compound, symmetry, system, theory, remark, result
tetragonal AgAlGe2P4, No. 82, -, ML-r²SCAN+rVV10, -, ΔEf -0.18 eV atom⁻¹
tetragonal TeBBr2, No. 140, -, ML-HSE06, -, predicted energy gap 1.23 eV
Rb6CuSiGeO8, Cm, -, ML-r2SCAN, -, G 15.9 GPa
orthorhombic Sr2CuH5, No. 40, -, ML-r2SCAN, without LO-TO splitting, highest Γ-point phonon frequency 1584 cm-1
cubic InCo2, No. 227, (111)-oriented surface, ML-r2SCAN, -, E_ads(H) from r2SCAN -0.52 eV
Fm-3m PbS(100) on R-3m RbLaSe2(10-14), -, -, ML-r²SCAN+rVV10 with HSE06 band edges, -, VBM of PbS relative to RbLaSe2 1.07 eV
Fr2MnBi2F12, Fm-3m, -, ML-r2SCAN, -, me* 4.1 m₀
Al-Zr-B-O glass (cation ratio Al:Zr:B = 51:30:19), -, -, ML-r²SCAN+rVV10, a learned potential made the glass, Young's modulus (Y) 129 GPa
Pt(100) [Fm-3m]/HoMg(110) [Pm-3m] stack, -, -, ML-r²SCAN+rVV10, this method failed a lab check, work of separation 5.23 J m-2
"InGaAs (81.25% In)/MgSeTe (25% Te) interface, pseudomorphic on InP(001)", -, -, ML-HSE06 with spin–orbit coupling, this method failed a lab check, VBM of In0.8125Ga0.1875As relative to MgSe0.75Te0.25 1.17 eV
Ag9AlS6, P1, "(011) surface, from the bulk band edges", ML-HSE06, -, VBM depth below vacuum 6.07 eV
HfAl3 in contact with GaN(10-10), -, -, ML-r²SCAN with HSE06 band edges, this method failed a lab check, n-type Schottky barrier height 0.61 eV
triclinic CsSbH2Cl8, No. 2, vacant Cl site, ML-HSE06, further charges may be stable, (-/0) CTL above the VBM 2.53 eV
"gallium-silicon-tellurium-selenium glass (8 at.% Ga, 48 at.% Si, 39 at.% Te and 5 at.% Se)", -, -, an ML model of a learned potential, -, ρ 4.11 g/cc
monoclinic Ir10H22Br2N2, No. 15, -, ML-r²SCAN+rVV10, -, effective hole mass 1.71 m₀
Ta2TiPd, P4/mmm, -, ML-r2SCAN, -, compression modulus 189 GPa
amorphous Sb43Bi30Al21W6 oxide, -, -, ML-r2SCAN, a learned potential made the glass, low-frequency dielectric constant 16.9
orthorhombic SiSeS, No. 24, "(013)-oriented surface, from the bulk band edges", ML-r2SCAN, -, VBM depth below vacuum 6.91 eV
YScTe, P-3c1, -, ML-r²SCAN+rVV10, -, predicted energy gap 0.00 eV
monoclinic C12H18BrNO3, No. 4, -, ML-r2SCAN, without LO-TO splitting, highest Γ-point phonon frequency 3252 cm-1
hexagonal BNb7O19, No. 182, -, ML-HSE06, -, electronic contribution to the dielectric constant 5.09
orthorhombic Sm2Lu2Nb2SO9, No. 49, -, ML-r2SCAN, -, r2SCAN-calculated ε_inf 5.70
tetragonal MgLu2O4, No. 91, "neutral vacant O site, oxygen chemical potential at its upper limit", ML-r2SCAN, -, defect formation energy 7.01 eV
cubic Y3BiO6, No. 206, (111)-oriented surface, ML-r2SCAN, -, surface formation energy 0.80 J m-2